Machine-learning estimates, not calculations

ML-estimated HSE run on bromellite (BeO), complex formed by an Ag substitutional on Be and an O vacancy finished: E_bind (> 0 is attractive) for neutral defects = 4.95 eV
estimated HSE run on α-Al2O3 (No. 167), complex formed by a Te substitutional on O and an O vacancy (remark: shallow levels aren't counted) finished: (2+/+) thermodynamic transition level above the valence band edge = 3.93 eV
estimated HSE run on 4H-SiC (P63mc), B on C's site next to interstitial Cr finished: E_bind (> 0 is attractive) for (B_{C}-Cr_{i})^0 from B_{C}^- + Cr_{i}^+ = 1.11 eV
surrogate HSE run on Y3Al5O12 (Ia-3d), Fe migration by the interstitial mechanism, garnet, charge +2 finished: migration barrier = 0.81 eV
ML-HSE run on wurtzite ZnO, complex formed by a Zr substitutional on Zn and a Zr substitutional on Zn finished: E_bind (> 0 is attractive) for (Zr_{Zn}-Zr_{Zn})^2+ from Zr_{Zn}^2+ + Zr_{Zn}^2+ + 2 e⁻ = -0.75 eV
surrogate HSE run on HfO2 (Pca21), S on O's site next to W on Hf's site finished: E_bind (> 0 is attractive) for neutral defects = 0.7 eV
surrogate HSE run on cubic BAs (No. 216), complex formed by a Be substitutional on B and a Mn interstitial (remark: shallow levels aren't counted) finished: (0/-) thermodynamic transition level above the valence band edge = 1.82 eV
surrogate HSE run on 2H-WSe2, complex formed by a C substitutional on Se and a Na interstitial finished: E_bind (> 0 is attractive) for (C_{Se}-Na_{i})^+ from C_{Se}^0 + Na_{i}^+ = 0.27 eV
estimated HSE run on hexagonal GaN, complex formed by a Ge substitutional on Ga and a Li interstitial finished: E_bind (> 0 is attractive) for neutral defects = -0.47 eV
ML-predicted HSE run on monoclinic Ga2O3, complex formed by a Ge substitutional on Ga and a Sc substitutional on Ga finished: E_bind (> 0 is attractive) for (Ge_{Ga}-Sc_{Ga})^+ from Ge_{Ga}^+ + Sc_{Ga}^0 = 0.04 eV
ML-estimated HSE run on β-Si3N4 (No. 176), complex formed by a S substitutional on N and a vanadium interstitial (remark: shallow levels aren't counted) finished: (+/0) thermodynamic transition level above the valence band edge = 3.75 eV
surrogate r²SCAN run on rutile GeO2, Sb hopping between interstitial positions, q = -1 finished: migration barrier = 1.18 eV
estimated HSE run on alpha-SnO (P4/nmm), Sc on Sn's site next to Te on O's site (remark: shallow levels aren't counted) finished: (+/-) thermodynamic transition level above the valence band edge = 0.39 eV
ML-predicted HSE run on monoclinic ZrO2, complex formed by a Cl substitutional on O and a Zn substitutional on Zr finished: E_bind (> 0 is attractive) for EF = Ev + Eg/2 = 1.81 eV
ML-predicted HSE run on α-quartz SiO2 (No. 154), complex formed by a Si vacancy and a F interstitial (remark: shallow levels aren't counted) finished: (+/0) thermodynamic transition level above the valence band edge = 1.54 eV
ML-HSE run on diamond-cubic C, S hopping between interstitial positions, q = -2 finished: migration barrier = 4.08 eV
ML-estimated HSE run on ZrSiO4 (I41/amd), N on O's site next to Na on Si's site finished: E_bind (> 0 is attractive) for (N_{O}-Na_{Si})^+ from N_{O}^+ + Na_{Si}^0 = 4.26 eV
estimated HSE run on InGaZnO4 (No. 10), complex formed by a Mg substitutional on Ga and a Sc substitutional on In, ordered alloy phase finished: E_bind (> 0 is attractive) for p-type limit, EF = Ev = 0.13 eV
ML-r²SCAN run on zinc-blende ZnS, vacancy-mediated F diffusion on the S sublattice, q = +1 finished: migration barrier = 2.33 eV
ML-predicted HSE run on rutile TiO2 (No. 136), complex formed by a Li substitutional on Ti and a Li substitutional on Ti (remark: shallow levels aren't counted) finished: (2-/4-) thermodynamic transition level above the valence band edge = 1 eV
ML-predicted HSE run on sinoite (Si2N2O), complex formed by a Ga substitutional on Si and a Ta substitutional on Si finished: E_bind (> 0 is attractive) for neutral defects = 4.4 eV
estimated HSE run on HfSiO4 (I41/amd), Mg on Hf's site next to Nb on Si's site (remark: shallow levels aren't counted) finished: (2-/3-) thermodynamic transition level above the valence band edge = 6.33 eV
ML-estimated r²SCAN run on zinc-blende AlAs, vacancy-mediated La diffusion on the Al sublattice, q = -3 finished: migration barrier = 2.3 eV
estimated HSE run on ceria (CeO2) (No. 225), complex formed by a Sr substitutional on Ce and a Ti substitutional on Ce (remark: shallow levels aren't counted) finished: (+/0) thermodynamic transition level above the valence band edge = 0.69 eV